Rough figures, taken from calculations and perturbed at random.

Note that the approximate r2SCAN+rVV10 with HSE06 band edges conduction offset (film less substrate) for the cubic BN(100)/Si₃Ge(110) [diamond structure (100)] interface is about 2.77 eV.
System: a defect pair of an Al atom occupying a Si lattice site and H in an interstitial position in hafnon (HfO₄Si); functional: approximate hybrid DFT (HSE06); binding energy (positive if they attract) (between neutral defects): about 5.99 eV.
For F on O's site next to F on O's site in monoclinic ZrO2 (P21/c), the approximate hybrid DFT (HSE06) binding energy (positive if they attract) (Fermi level at mid-gap) is -0.11 eV.
The approximate hybrid DFT (HSE06) prediction for the transition level below conduction band (+5/+3) of N on O's site next to P on Si's site in ZrSiO4 (I41/amd) (remark: N_O–P_Si(+5) may not be converged; the host may rearrange around N_O–P_Si(+3); the host may rearrange around N_O–P_Si(+5)) is about 5.79 eV.
For the lowest energy found relative to the nearest pair (charge -3, 3.93 Å apart) of a defect pair of a F atom occupying an O lattice site and a Ge vacancy defect in rutile GeO₂ (remark: F_O–v_Ge can rearrange into a lower defect), approximate DFT (r2SCAN) yields 1.46 eV.
Turning to a defect pair of a Si atom occupying an Al lattice site and a Zr atom occupying an Al lattice site in wurtzite AlN (P6₃mc), the approximate PBE0 binding energy (positive if they attract) (Si_Al(+1) + Zr_Al(0) → Si_Al–Zr_Al(+1)) amounts to 0.35 eV.
The transition level above valence band (+1/0) that approximate DFT (r2SCAN) assigns to Hf on Al's site next to Li on Al's site in wurtzite AlN (P63mc) is 0.2 eV.
Going by approximate hybrid DFT (HSE06), the top of the highest hop in which the guest moves for S migration by the vacancy mechanism in ZrSiO4 (I41/amd, zircon-type, on O's site, paired with a vacancy of O, charge 0) (remark: At the highest saddle the closed shell isn't the lowest electronic state) should be 3.83 eV.
The value we adopt for the approximate r2SCAN with HSE06 band edges electron barrier of a RuZn₃ contact to AlN(0001̄) (remark: this method failed its lab check) is 3.2 eV.
For the SiGe (Ge content 12.5%)/SiSn (Sn content 3.125%) heterojunction, coherently strained to (001)-oriented Si, the approximate HSE06 + spin-orbit coupling electron barrier from the first layer into the second is about -0.09 eV.
The electron barrier for a VZn₃ contact to SiGe(001) (remark: this method failed its lab check), according to approximate r2SCAN with HSE06 band edges, is 0.35 eV.
In the case of an interfacial Te_Ge or Te_Si defect in the Ge/Si(110) heterostructure (impurity sheet density 1.59×10¹⁴ cm⁻²), the energy relative to the main interface site (in place of Ge, in the interior of Ge) from approximate hybrid DFT (HSE06) is about -0.04 eV.
Using approximate hybrid DFT (HSE06), we find that the binding energy (positive if they attract) (between neutral defects) for Zn on Si's site next to interstitial Ni in diamond cubic Si (Fd-3m) is 1.0 eV.
Result for the Ba₀.₅Sr₀.₅HfO₃/SrZrO₃ heterojunction, coherently strained to (001)-oriented LaIn₀.₅Y₀.₅O₃, approximate dielectric-dependent hybrid + spin-orbit coupling level, hole barrier from the first layer into the second: about 0.04 eV.
The unrelaxed work of separation for the largely disordered TiZr–a-HfO₂ interface, with 7 O/nm² at the interface (remark: a learned potential made the glass), according to approximate DFT (r2SCAN), is 3.62 J/m².
The approximate hybrid DFT (HSE06) prediction for the metastable transition level below conduction band (-1/-2) of a defect pair of an As vacancy defect and H in an interstitial position in ZB AsGa (remark: v_As–H_i(-2) can rearrange into a lower defect; v_As–H_i can rearrange into a lower defect) is 0.6 eV.
